Surrogate-model predictions

- Cmce BaSiN2(010) on F-43m BeTe(100): estimated r2SCAN+rVV10 ideal work of separation 0.6 J/m²
- YCu5 (0001)/Ni (110): estimated r2SCAN+rVV10 ideal work of separation 4 J/m²